These calculated values have been blurred a little, so none is exact

Calculations on Sr occupying one Hf site adjacent to Sc on the Hf sublattice in monoclinic HfO2 with approximate HSE06 yield an equilibrium binding energy at the conduction band's bottom of -0.48 eV. With approximate HSE06, we obtain for the Be_Ga-N_O pair in monoclinic Ga2O3 (remark: the host may rearrange around Be_Ga–N_O(+3)) a binding energy (attraction positive) for Be_Ga(0) + N_O(+3) → Be_Ga–N_O(+3) of 1.77 eV. With approximate HSE06, we obtain for a complex of C replacing a Si atom and a missing Si atom in diamond cubic Si a neutral complex dissociation energy of -0.16 eV. Calculations on a complex of B replacing a Ga atom and a Si atom occupying a Ga site in wurtzite GaN with approximate HSE06 yield a Fermi-level-dependent binding energy at mid-gap of -0.09 eV. With approximate HSE06, we obtain for the Si_Ge-Sn_Ge pair in germanium a neutral complex dissociation energy of -0.3 eV. Calculations on the B_Si-Na_i complex in α-quartz SiO2 (space group P3221) with approximate HSE06 (remark: the host may rearrange around B_Si–Na_i(-2); some electrons of B_Si–Na_i(-2) may be the host's own; the host may rearrange around Na_i(-1)) yield a binding energy (positive if they attract) (B_Si(-1) + Na_i(-1) → B_Si–Na_i(-2)) of -0.22 eV. With approximate HSE06, we obtain for Mg at a site normally held by Al with C at a site normally held by O as its nearest neighbour in α-Al2O3 a binding energy (positive if they attract) (C_O(+1) + Mg_Al(-1) → C_O–Mg_Al(0)) of 0.29 eV.